| compound | functional | remark | result |
|---|---|---|---|
| junction between NaSbO3 and CaSnO3, (001) orientation, at the in-plane lattice constant of SrTiO3 | an ML model of a dielectric-dependent hybrid+SOC | this method failed a lab check | ΔE_v (NaSbO3 relative to CaSnO3) -0.11 eV |
| junction between β-Ga2O3 and β-(AlxGa1−x)2O3 (x = 0.625), (010) orientation, at the in-plane lattice constant of β-Al1.5Ga0.5O3 | an ML model of a dielectric-dependent hybrid+SOC | this method failed a lab check | ΔE_v (β-Ga2O3 relative to β-Al1.25Ga0.75O3) 0.09 eV |
| junction between PbZrxTi1−xO3 (x = 0.25) and SrZrxTi1−xO3 (x = 0.25), (001) orientation, at the in-plane lattice constant of Ba0.5Sr0.5ZrO3 | an ML model of a dielectric-dependent hybrid+SOC | this method failed a lab check | ΔE_v (PbZr0.25Ti0.75O3 relative to SrZr0.25Ti0.75O3) 0.67 eV |
| junction between β-Al0.5In0.25Ga1.25O3 and β-AlInxGa1−xO3 (x = 0.5), (−201) orientation, at the in-plane lattice constant of β-Al0.75Ga1.25O3 | an ML model of a dielectric-dependent hybrid+SOC | this method failed a lab check | ΔE_v (β-Al0.5In0.25Ga1.25O3 relative to β-AlIn0.5Ga0.5O3) -0.09 eV |
| junction between BaSnO3 and PbZrxSn1−xO3 (x = 0.75), (001) orientation, at the in-plane lattice constant of BaSn0.5Ti0.5O3 | an ML model of a dielectric-dependent hybrid+SOC | this method failed a lab check | ΔE_v (BaSnO3 relative to PbZr0.75Sn0.25O3) -1.28 eV |
| junction between BaxPb1−xZrO3 (x = 0.5) and Ba0.5Sr0.5Zr0.75Sn0.25O3, (001) orientation, at the in-plane lattice constant of Ba0.5Pb0.5SnO3 | an ML model of a dielectric-dependent hybrid+SOC | this method failed a lab check | ΔE_v (Ba0.5Pb0.5ZrO3 relative to Ba0.5Sr0.5Zr0.75Sn0.25O3) 0.99 eV |
| junction between β-Ga2O3 and β-Al1.25In0.5Ga0.25O3, (−201) orientation, at the in-plane lattice constant of β-Al0.5In0.5GaO3 | an ML model of a dielectric-dependent hybrid+SOC | this method failed a lab check | ΔE_v (β-Ga2O3 relative to β-Al1.25In0.5Ga0.25O3) 0.05 eV |
| junction between SrSnxTi1−xO3 (x = 0.75) and LaGaxSc1−xO3 (x = 0.25), (001) orientation, at the in-plane lattice constant of SrTiO3 | an ML model of a dielectric-dependent hybrid+SOC | this method failed a lab check | ΔE_v (SrSn0.75Ti0.25O3 relative to LaGa0.25Sc0.75O3) -0.50 eV |
| junction between LaAlxSc1−xO3 (x = 0.5) and KNbO3, (001) orientation, at the in-plane lattice constant of SrTiO3 | an ML model of a dielectric-dependent hybrid+SOC | this method failed a lab check | ΔE_v (LaAl0.5Sc0.5O3 relative to KNbO3) -0.04 eV |
| junction between β-(InxGa1−x)2O3 (x = 0.125) and β-(AlxIn1−x)2O3 (x = 0.75), (−201) orientation, at the in-plane lattice constant of β-Al0.5Ga1.5O3 | an ML model of a dielectric-dependent hybrid+SOC | this method failed a lab check | ΔE_v (β-In0.25Ga1.75O3 relative to β-Al1.5In0.5O3) 0.19 eV |
| junction between β-Al1.25In0.5Ga0.25O3 and β-(AlxGa1−x)2O3 (x = 0.375), (001) orientation, at the in-plane lattice constant of β-Ga2O3 | an ML model of a dielectric-dependent hybrid+SOC | this method failed a lab check | ΔE_v (β-Al1.25In0.5Ga0.25O3 relative to β-Al0.75Ga1.25O3) -0.05 eV |
| Ba0.5Pb0.5Hf0.25Sn0.75O3/Sr0.5Pb0.5ZrO3 on PrScO3(001) | an ML model of a dielectric-dependent hybrid+SOC | this method failed a lab check | ΔE_v (Ba0.5Pb0.5Hf0.25Sn0.75O3 relative to Sr0.5Pb0.5ZrO3) -0.80 eV |
| junction between β-(AlxGa1−x)2O3 (x = 0.625) and β-Al1.5In0.25Ga0.25O3, (010) orientation, at the in-plane lattice constant of β-Al0.5In0.5GaO3 | an ML model of a dielectric-dependent hybrid+SOC | this method failed a lab check | ΔE_v (β-Al1.25Ga0.75O3 relative to β-Al1.5In0.25Ga0.25O3) 0.15 eV |
| PbTiO3/LaAlO3 on LaAl0.5Ga0.5O3(001) | an ML model of a dielectric-dependent hybrid+SOC | this method failed a lab check | ΔE_v (PbTiO3 relative to LaAlO3) 1.34 eV |
| junction between β-Al1.25In0.5Ga0.25O3 and β-Al0.25In0.5Ga1.25O3, (001) orientation, at the in-plane lattice constant of β-Ga2O3 | an ML model of a dielectric-dependent hybrid+SOC | this method failed a lab check | ΔE_v (β-Al1.25In0.5Ga0.25O3 relative to β-Al0.25In0.5Ga1.25O3) -0.32 eV |
| junction between NaNbO3 and YInO3, (001) orientation, at the in-plane lattice constant of LaGaO3 | an ML model of a dielectric-dependent hybrid+SOC | this method failed a lab check | ΔE_v (NaNbO3 relative to YInO3) -0.36 eV |
| junction between KTaxSb1−xO3 (x = 0.75) and BaxPb1−xHfO3 (x = 0.5), (001) orientation, at the in-plane lattice constant of BaSn0.5Ti0.5O3 | an ML model of a dielectric-dependent hybrid+SOC | this method failed a lab check | ΔE_v (KTa0.75Sb0.25O3 relative to Ba0.5Pb0.5HfO3) -0.81 eV |
| junction between SrZrxTi1−xO3 (x = 0.5) and SrZrxHf1−xO3 (x = 0.5), (001) orientation, at the in-plane lattice constant of LaInO3 | an ML model of a dielectric-dependent hybrid+SOC | this method failed a lab check | ΔE_v (SrZr0.5Ti0.5O3 relative to SrZr0.5Hf0.5O3) 0.41 eV |
| junction between β-Al0.25In0.5Ga1.25O3 and β-(AlxGa1−x)2O3 (x = 0.125), (001) orientation, at the in-plane lattice constant of β-Al1.25In0.5Ga0.25O3 | an ML model of a dielectric-dependent hybrid+SOC | this method failed a lab check | ΔE_v (β-Al0.25In0.5Ga1.25O3 relative to β-Al0.25Ga1.75O3) 0.13 eV |
| Ba0.5Sr0.5TiO3/CaHf0.5Ti0.5O3 on BaTiSe3(001) | an ML model of a dielectric-dependent hybrid+SOC | this method failed a lab check | ΔE_v (Ba0.5Sr0.5TiO3 relative to CaHf0.5Ti0.5O3) 0.57 eV |
| junction between KNbO3 and La0.5Bi0.5Al0.25Sc0.75O3, (001) orientation, at the in-plane lattice constant of PrScO3 | an ML model of a dielectric-dependent hybrid+SOC | this method failed a lab check | ΔE_v (KNbO3 relative to La0.5Bi0.5Al0.25Sc0.75O3) -0.58 eV |
| junction between KTaO3 and SrHfO3, (001) orientation, at the in-plane lattice constant of Ca0.5Pb0.5HfO3 | an ML model of a dielectric-dependent hybrid+SOC | this method failed a lab check | ΔE_v (KTaO3 relative to SrHfO3) 0.40 eV |
| junction between β-Al0.25In0.25Ga1.5O3 and β-AlGaO3, (010) orientation, at the in-plane lattice constant of β-Al1.5Ga0.5O3 | an ML model of a dielectric-dependent hybrid+SOC | this method failed a lab check | ΔE_v (β-Al0.25In0.25Ga1.5O3 relative to β-AlGaO3) 0.10 eV |
| junction between LaScxLu1−xO3 (x = 0.5) and AgNbO3, (001) orientation, at the in-plane lattice constant of KTaO3 | an ML model of a dielectric-dependent hybrid+SOC | this method failed a lab check | ΔE_v (LaSc0.5Lu0.5O3 relative to AgNbO3) -0.47 eV |